Estimates for ideal, clean interfaces

- TiC(100) (Fm3̄m) grown on MnBi(101̄0) (P6₃/mmc): surrogate r²SCAN+rVV10 interfacial work of separation 1.2 J m⁻²